Machine-learning estimates, not calculations

monoclinic HfO2, complex of a W atom occupying a Hf site and an extra, interstitial C atom
functional: ML-HSE06
remark: shallow levels aren't counted
-2/-3 level, VBM-referenced: 5.13 eV

diamond cubic silicon in Fd-3m, Ni at an interstitial site next to vanadium at an interstitial site
functional: ML-estimated HSE06
remark: shallow levels aren't counted
transition level above valence band (+1/0): 0.89 eV

4H-SiC in P63mc, first-neighbour pair formed by the N-on-C substitution and Cl at a site normally held by C
functional: surrogate HSE06
remark: shallow levels aren't counted
thermodynamic +1/0 level above the valence band: 2.3 eV

monoclinic ZrO2, As occupying one Zr site in the first coordination shell of the N interstitial
functional: estimated HSE06
remark: shallow levels aren't counted
ε(+4/+3) − E_V: 1.15 eV